Estimates, from a fitted model

ML-estimated formation enthalpy [eV/atom]:
Na2TiO3, -2.7
rhombohedral LiCsCl2 (R-3m), -2.2
AlGe3, -0.04
YbCd3, -0.31
Y5Cu3, -0.23
I2Xe, 0.01
Ca3Ga2PI9, -1.3
BaSrF4, -4.2
SmCoS0.1O2.882, -2.7
ErIO, -3.0
Ba4Sb2Te, -1.4
CZn2, 0.15
Ag3Sb0.7Zr0.3S4, -0.33
CaZn, -0.24
PbBi, -0.07
Lu10.59PdCd2.41, -0.31